Compound & Symmetry & Case & Method & Remark & (0/1-) level relative to the valence band maximum [eV] \\
\hline
indium silver sulfide (InAgS2) & I-42d, #122 & indium interstitial & ML-HSE06 & further charges may be stable & 1.8 \\
Lu2SiO5 & C2/c, #15 & lutetium interstitial & ML-r2SCAN with HSE06 band edges & further charges may be stable & 6.0 \\
GaB2As3 & Cc, #9 & arsenic monovacancy & ML-r2SCAN with HSE06 band edges & further charges may be stable & 0.6 \\
potassium copper niobium selenide (KCu2NbSe4) & Ama2, #40 & titanium dopant on a copper site & ML-HSE06 & further charges may be stable & 2.0 \\
LiGdH2O & Pnma & Ni on Gd's site & ML-HSE06 & further charges may be stable & 1.0 \\
lithium palladium indium oxide (LiPdInO4) & I-4, #82 & gadolinium dopant on a palladium site & ML-r2SCAN with HSE06 band edges & further charges may be stable; 4f levels left out & 1.0 \\
calcium gallium oxide (CaGa2O4) & Pna2_1, #33 & nitrogen dopant on an oxygen site & ML-HSE06 & further charges may be stable & 2.8 \\
GeSe2 & I-42d, #122 & selenium-on-germanium antisite defect & ML-HSE06 & further charges may be stable & 1.6 \\
CuZnGaSe3 & Cm & Li on Zn's site & ML-r2SCAN with HSE06 band edges & further charges may be stable & 0.1 \\
HgInAl3P4Se & C2/m, #12 & carbon dopant on a phosphorus site & ML-r2SCAN+rVV10 with HSE06 band edges & further charges may be stable & 0.1 \\
CaSiP2 & Fdd2, #43 & phosphorus monovacancy & ML-HSE06 & further charges may be stable & 1.4 \\